Machine-learning estimates, not calculations

Formula & Functional & Remark & Result \\
\hline
hexagonal WC(10-10) on a cubic PdGa(110) substrate & ML-estimated r2SCAN+rVV10 & - & work of interfacial separation 2.79 J/m2 \\
orthorhombic WP$_2$(010) on a trigonal MgCl$_2$(0001) substrate & ML-estimated r2SCAN+rVV10 & this method failed a lab check: work of separation & work of interfacial separation 0.17 J/m2 \\
trigonal La$_2$O$_3$(01-11) on a rhombohedral NaLuS$_2$(0001) substrate & ML-estimated r2SCAN+rVV10 & - & work of interfacial separation 0.6 J/m2 \\
tetragonal TaAs(103) on a monoclinic Zn$_3$Mo$_2$O$_9$(001) substrate & ML-estimated r2SCAN+rVV10 & this method failed a lab check: work of separation & work of interfacial separation 0.69 J/m2 \\
orthorhombic CaSnO$_3$(010) on a cubic Mg$_2$Sn(111) substrate & ML-estimated r2SCAN+rVV10 & - & work of interfacial separation 2.19 J/m2 \\
B-type pentoxide-type Nb$_2$O$_5$(110)–NiAl(110) interface & ML-estimated r2SCAN+rVV10 & this method failed a lab check: a work of adhesion's change between two substrates & work of separation (WoS) 0.95 J/m2 \\
rhombohedral MoS$_2$(0001) on a cubic SrSe(100) substrate & ML-estimated r2SCAN+rVV10 & - & work of interfacial separation 0.32 J/m2 \\
P63/mmc Tm(0001) on Fm-3m LaS(100) & ML-estimated r2SCAN+rVV10 & - & work of interfacial separation 1.6 J/m2 \\
tetragonal BaHI(001) on a cubic Ho$_2$O$_3$(100) substrate & ML-estimated r2SCAN+rVV10 & - & work of interfacial separation 0.41 J/m2 \\
P63/mmc Ru(0001) on P63/mmc Ti2AlC(0001) & ML-estimated r2SCAN+rVV10 & - & work of interfacial separation 5.58 J/m2 \\
cubic Na(110) on an orthorhombic TiSi(001) substrate & ML-estimated r2SCAN+rVV10 & - & work of interfacial separation 1.17 J/m2 \\
cubic ThN(100) on a cubic CoGa(110) substrate & ML-estimated r2SCAN+rVV10 & - & work of interfacial separation 2.36 J/m2 \\
cubic Mo$_3$Al$_2$C(110) on an orthorhombic Sr$_3$SiO(001) substrate & ML-estimated r2SCAN+rVV10 & this method failed a lab check: work of separation & work of interfacial separation 1.98 J/m2 \\
V(110) on PdSi(011) (MnP structure) & ML-estimated r2SCAN+rVV10 & this method has passed no lab check, and failed one on pairs that react & work of separation (WoS) 3.91 J/m2 \\
Pm-3m Ni3Ge(110) on Pm-3n V3Sb(100) & ML-estimated r2SCAN+rVV10 & - & work of interfacial separation 4.82 J/m2 \\
hexagonal Hf(0001) on a tetragonal Zr$_3$Te(101) substrate & ML-estimated r2SCAN+rVV10 & - & work of interfacial separation 3.03 J/m2 \\